# Approximate values from a learned model for known or invented materials

According to ML-DFT-r2SCAN, orthorhombic La-Mg-Ag compound La₆Mg₅Ag [Cmmm] has a plasma frequency ω_p of 2.60 eV.

According to ML-DFT-r2SCAN, La2Co2Ni [C2/m] has a plasma frequency ω_p of 1.80 eV.

According to ML-DFT-r2SCAN, monoclinic Sr-Ag-Au compound Sr₃Ag₄Au₂ [C2/m] has a plasma frequency ω_p of 4.55 eV.

At the ML-DFT-r2SCAN level, monoclinic hafnium titanium carbide (HfTi₅C₆) [C2/m] shows a plasma frequency ω_p of 3.79 eV.

At the ML-r²SCAN+rVV10 level, orthorhombic yttrium ruthenium antimonide (Y₃RuSb₆) [Pbcm] shows a plasma frequency ω_p of 2.94 eV.

At the ML-DFT-r2SCAN level, cubic Mg-Pd-Nb compound MgPd₂Nb [Fm3̄m] shows a plasma frequency ω_p of 5.01 eV.

At the ML-DFT-r2SCAN level, rhombohedral Zr-Hf-Zn compound ZrHf₂Zn₉ [R3̄m] shows a plasma frequency ω_p of 3.67 eV.

According to ML-DFT-r2SCAN, tetragonal niobium titanium nickel phosphide (Nb₄TiNi₄P₄) [I4/m] has a plasma frequency ω_p of 2.38 eV.